Machine-learning estimates, not calculations

ML-estimated HSE06 gives an Au–Bi defect pair (Au_Ge–Bi_Si) in zinc blende Si0.5Ge0.5 (compositionally ordered alloy) a binding energy (positive if they attract) (Fermi level at mid-gap) of 0.86 eV.
ML-HSE06 gives a S–Sc defect pair (S_C–Sc_C) in cubic diamond (carbon) a binding energy (positive if they attract) (Fermi level at the conduction band's bottom) of 1.09 eV.
estimated HSE06 predicts that C on O's site next to interstitial Cr in monoclinic HfO2 in P21/c has a binding energy (positive if they attract) (C_O(0) + Cr_i(+1) → C_O–Cr_i(+1)) of 2.52 eV.
ML-estimated HSE06 predicts that a Re–Be defect pair (Re_B–Be_i) in hexagonal boron nitride has a binding energy (positive if they attract) (Fermi level at mid-gap) of 1.86 eV.
ML-HSE06 predicts that Ge on C's site next to a vacancy of Si in 3C-SiC in F-43m has a binding energy (positive if they attract) (Ge_C(0) + v_Si(-1) → Ge_C–v_Si(-1)) of 2.62 eV.
ML-predicted HSE06 gives a Zr–Li defect pair (Zr_Ga–Li_i) in β-gallium oxide a binding energy (positive if they attract) (Zr_Ga(+1) + Li_i(+1) → Zr_Ga–Li_i(+2)) of -0.39 eV.
ML-predicted HSE06 predicts that a Cr–Fe defect pair (Cr_i–Fe_i) in zinc blende cadmium telluride in F-43m, cubic has a binding energy (positive if they attract) (between neutral defects) of 0.39 eV.
ML-estimated HSE06 gives a Li–Ni defect pair (Li_i–Ni_i) in zinc blende gallium arsenide a binding energy (positive if they attract) (Fermi level at the conduction band's bottom) of 0.14 eV.
ML-estimated HSE06 predicts that a Ca–Sn defect pair (Ca_In–Sn_In) in c-indium oxide has a binding energy (positive if they attract) (between neutral defects) of 2.46 eV.
surrogate HSE06 gives W on La's site next to interstitial Cl in hexagonal La2O3 in P-3m1 a binding energy (positive if they attract) (W_La(+2) + Cl_i(-1) → W_La–Cl_i(+1)) of 1.22 eV.
surrogate HSE06 gives F on O's site next to Fe on Y's site in cubic Y2O3 in Ia-3 a binding energy (positive if they attract) (F_O(-1) + Fe_Y(-1) → F_O–Fe_Y(-2)) of 0.52 eV.
ML-predicted HSE06 predicts that an Al dopant on a Zn site next to a vanadium interstitial in B4 zinc oxide has a binding energy (positive if they attract) (between neutral defects) of -0.67 eV.